Machine-learning estimates, not calculations

We ran ML-predicted r2SCAN on Co migration by the interstitial mechanism in CdTe (space group F-43m) (zinc-blende, charge +2) and found that its migration barrier is 0.45 eV.
We ran estimated HSE06 on vacancy-assisted In on Si sites (with V_Si) in charge state -2 in Si (diamond-cubic) and found that its activation energy for migration is 2.08 eV.
When As_O bound to a nearest-neighbour O vacancy with charge -1 in polar orthorhombic HfO2 is calculated with ML-estimated HSE06, the migration energy is 3.17 eV.
We ran ML-estimated r2SCAN on Se interstitial with charge +6 in ZrO2 (space group P21/c) (monoclinic) and found that its migration energy is 2.53 eV.
We ran ML-estimated r2SCAN on F_Si + V_Si complex with charge -1 in 4H-SiC and found that its diffusion barrier is 6.36 eV.
We ran ML-r2SCAN on As interstitial carrying total charge +1 in ZnO (space group P63mc) (wurtzite) and found that its migration barrier is 0.79 eV.
We ran ML-predicted r2SCAN on Ga substituting Be and migrating via a Be vacancy, q = -1 in wurtzite BeO and found that its activation energy for migration is 2.29 eV.
We ran ML-predicted r2SCAN on interstitial Fe in charge state +4 in Al2O3 (space group R-3c) (corundum) and found that its kinetic barrier to long-range diffusion is 4.27 eV.
We ran ML-predicted r2SCAN on vacancy-mediated S_O (V_O partner) in the 0 charge state in GeO2 (rutile) and found that its migration barrier is 4.24 eV.